Machine-learning estimates, not calculations

Q: What does ML-estimated HSE06 give for a single Cu interstitial paired with Se at a site normally held by O at nearest-neighbour distance in monoclinic HfO2?
A: The Fermi-level-dependent binding energy at the host's own trapped hole's level is -3.27 eV.

Q: What does ML-HSE06 give for As substituting for O directly beside a single Ge atom replacing Ga in β-Ga2O3?
A: The binding energy (positive if they attract) (Fermi level at mid-gap) is -0.05 eV.

Task: estimate the estimated r2SCAN result for N_int in charge state +3 in rhombohedral LaAlO3.
Answer: long-range migration barrier 0.92 eV

Q: What does ML-estimated HSE06 hybrid DFT give for a pair made of a substitutional Al impurity at the Zr site and an interstitial vanadium atom in baddeleyite (ZrO2)?
A: The binding energy of the complex for (Al_Zr–vanadium_i)^1- from Al_Zr^1- + vanadium_i^0 (positive if bound) is 0.65 eV.

Task: estimate the estimated HSE06 result for a Ba atom occupying a Hf site next to a N atom occupying an O site in HfZrO4 [Pc] (an ordered alloy) (remark: shallow levels aren't counted).
Answer: -1/-3 level, VBM-referenced 2.8 eV

Task: estimate the ML-predicted HSE06 result for an extra Li atom between lattice sites in the first coordination shell of substitutional Al on the Sc site in bixbyite Sc2O3 (remark: shallow levels aren't counted).
Answer: transition level above valence band (+2/+1) 0.27 eV

Task: estimate the surrogate r2SCAN result for molybdenum migration by the interstitial mechanism in GeO2 [P3121] (α-quartz, charge +1).
Answer: activation energy for migration 0.97 eV

Task: estimate the estimated HSE06 result for a nearest-neighbor pair of a Ni_i interstitial and a Cu interstitial in α-Al2O3 (remark: shallow levels aren't counted).
Answer: transition level above valence band (+1/-1) 6.96 eV

Task: estimate the estimated r2SCAN result for Al(N) diffusing via V(N) in rock-salt ZrN.
Answer: diffusion barrier 4.24 eV

Q: What does surrogate HSE06 give for Cl on the S site next to F at a S site in 2H-WS2 [P63/mmc]?
A: The complex binding energy, Cl_S(+1) + F_S(+1) → Cl_S–F_S(+2) is -0.18 eV.

Q: What does ML-HSE06 give for the Fe interstitial immediately neighbouring a single Cr interstitial in α-quartz SiO2?
A: The fixed-charge binding energy (q = +3) is -1.65 eV.

Task: estimate the ML-HSE06 result for the 1NN complex of an interstitial Ni atom with a single F interstitial in 2H-MoS2.
Answer: binding energy (positive if they attract) (F_i(-1) + Ni_i(+1) → F_i–Ni_i(0)) 0.51 eV

Q: What does ML-predicted HSE06 give for Ni at an interstitial site and H at an interstitial site side by side in tetragonal SrTiO3?
A: The binding energy associated with H_i(+1) + Ni_i(+2) → H_i–Ni_i(+3) is -0.01 eV.

Task: estimate the estimated HSE06 result for the Mn_i defect in the first coordination shell of Sn substituting for C in diamond.
Answer: binding energy evaluated at mid-gap 0.72 eV

Task: estimate the ML-HSE06 result for substitutional Ag on the Ga site immediately neighbouring interstitial Li in zinc-blende GaAs.
Answer: neutral complex dissociation energy 1.65 eV

Task: estimate the ML-estimated HSE06 result for a copper atom at an interstitial site beside silicon replacing a carbon atom in 4H-SiC [P63mc] (remark: shallow levels aren't counted).
Answer: 0/-1 charge-state transition energy above the VBM 2.69 eV